{"formula": "Nb3O5", "sg": "P2/c", "case": "(001) surface", "xc": "ML-r²SCAN+U+rVV10", "ionization energy [eV]": 5.0}
{"formula": "HgCdCl4", "sg": "P4/mmm", "case": "(101) surface", "xc": "ML-r²SCAN+rVV10", "ionization energy [eV]": 7.7}
{"formula": "lanthanum vanadium oxide (LaVO4)", "sg": "#125", "case": "(100) slab", "xc": "ML-DFT (r2SCAN)", "ionization energy [eV]": 7.2}
{"formula": "tin ruthenium telluride (Sn2RuTe2)", "sg": "#4", "case": "(101) slab", "xc": "ML-r²SCAN+rVV10", "ionization energy [eV]": 4.7}
{"formula": "Ca8As2S5", "sg": "#14", "case": "(10-1) slab", "xc": "ML-DFT (r2SCAN)", "ionization energy [eV]": 3.7}
{"formula": "BiCuTe2", "sg": "Pnma", "case": "(100) surface", "xc": "ML-r²SCAN+D4", "ionization energy [eV]": 4.5}
{"formula": "GeHfO4", "sg": "#13", "case": "(010) slab", "xc": "ML-DFT (r2SCAN)", "ionization energy [eV]": 7.9}
{"formula": "HgInAlTe4", "sg": "I-4", "case": "(210) surface", "xc": "ML-r²SCAN+rVV10", "ionization energy [eV]": 5.4}
{"formula": "AuMn2AlGeS5", "sg": "#9", "case": "(010) slab", "xc": "ML-DFT (r2SCAN)", "ionization energy [eV]": 5.6}
{"formula": "PtTeCl", "sg": "C2/m", "case": "(100) surface", "xc": "ML-r²SCAN+D4", "ionization energy [eV]": 6.0}
{"formula": "Tl2(CO2)3", "sg": "R-3c", "case": "(01-12) surface", "xc": "ML-DFT (r2SCAN)", "ionization energy [eV]": 6.1}
{"formula": "Ag2CdGeS4", "sg": "#121", "case": "(110) slab", "xc": "ML-DFT (r2SCAN)", "ionization energy [eV]": 6.0}
{"formula": "C4H6O3S2", "sg": "#14", "case": "(010) slab", "xc": "ML-DFT (r2SCAN)", "ionization energy [eV]": 5.5}
{"formula": "Li18Sc2In2Mo3N16", "sg": "#12", "case": "(001) slab", "xc": "ML-DFT (r2SCAN)", "ionization energy [eV]": 3.8}
{"formula": "Mg2SiO4", "sg": "P4122", "case": "(110) surface", "xc": "ML-DFT (r2SCAN)", "ionization energy [eV]": 6.0}
{"formula": "Cs6Te2S", "sg": "I4/mmm", "case": "(100) surface", "xc": "ML-DFT (r2SCAN)", "ionization energy [eV]": 2.6}